Machine-learning estimates, not calculations

zircon-type HfO4Si, Hf_{O}–Cu_{i} center
functional: surrogate HSE06
remark: shallow levels aren't counted
transition level ε(1−/3−) measured from the VBM: 6.53 eV

wurtzite GaN (space group P6_3mc), C_{Ga}–O_{i} center
functional: ML-estimated HSE06
remark: shallow levels aren't counted
transition level ε(3+/2+) measured from the VBM: 0.11 eV

diamond cubic Si (space group Fd-3m), Se on Si's site next to interstitial Fe
functional: ML-HSE06
remark: shallow levels aren't counted
transition level ε(2+/1+) measured from the VBM: 0.47 eV

α-quartz SiO2 (space group P3221), As on Si's site next to Ba on Si's site
functional: estimated HSE06
remark: shallow levels aren't counted
transition level ε(1−/2−) measured from the VBM: 6.35 eV

wurtzite ZnO (space group P63mc), Zr on Zn's site next to interstitial C
functional: estimated HSE06
remark: shallow levels aren't counted
transition level ε(2+/1+) measured from the VBM: 2.33 eV

diamond-cubic Ge (space group Fd-3m), Fe on Ge's site next to In on Ge's site
functional: ML-predicted HSE06
remark: shallow levels aren't counted
transition level ε(0/1−) measured from the VBM: 0.1 eV

3C-CSi (space group F-43m), Al_{Si}–Zn_{Si} center
functional: ML-estimated HSE06
remark: shallow levels aren't counted
transition level ε(2−/3−) measured from the VBM: 1.74 eV

HfZrO4 (space group Pc), La on Zr's site next to a vacancy of Zr, an ordered alloy
functional: surrogate HSE06
remark: shallow levels aren't counted
transition level ε(0/1−) measured from the VBM: 1.09 eV

N2OSi2 (space group Cmc2_1), F_{O}–Zn_{Si} center
functional: estimated HSE06
remark: shallow levels aren't counted
transition level ε(1+/0) measured from the VBM: 0.2 eV

monoclinic HfO2 (space group P21/c), Hf on O's site next to Sn on Hf's site
functional: surrogate HSE06
remark: shallow levels aren't counted
transition level ε(4+/2+) measured from the VBM: 2.82 eV

β-Ga2O3 (space group C2/m), N_{i}–O_{i} center
functional: surrogate HSE06
remark: shallow levels aren't counted
transition level ε(2+/1+) measured from the VBM: 1.18 eV

alpha-Al2O3, Ca_{Al}–F_{O} center
functional: surrogate HSE06
remark: shallow levels aren't counted
transition level ε(0/2−) measured from the VBM: 7.73 eV

2H-MoS2, C_{i}–H_{i} center
functional: ML-predicted HSE06
remark: shallow levels aren't counted
transition level ε(0/1−) measured from the VBM: 1.2 eV

GaInO4Zn (space group P2/m), Re_{Zn}–Li_{i} center, ordered alloy phase
functional: estimated HSE06
remark: shallow levels aren't counted
transition level ε(5+/4+) measured from the VBM: 0.78 eV

C (space group Fd-3m), interstitial C next to interstitial vanadium (V, which isn't a vacancy)
functional: ML-estimated HSE06
remark: shallow levels aren't counted
transition level ε(2+/1+) measured from the VBM: 0.55 eV

h-BN, Lu_{B}–Ni_{i} center
functional: ML-HSE06
remark: shallow levels aren't counted
transition level ε(1−/2−) measured from the VBM: 5.4 eV

rutile O2Sn (space group P4_2/mnm), Ca_{Sn}–N_{O} center
functional: ML-estimated HSE06
remark: shallow levels aren't counted
transition level ε(1+/2−) measured from the VBM: 1.97 eV

2H-WSe2 (space group P63/mmc), Be on W's site next to Ge on W's site
functional: surrogate HSE06
remark: shallow levels aren't counted
transition level ε(0/1−) measured from the VBM: 0.35 eV

wurtzite AlN (space group P63mc), Be on Al's site next to P on N's site
functional: surrogate HSE06
remark: shallow levels aren't counted
transition level ε(3+/2+) measured from the VBM: 0.72 eV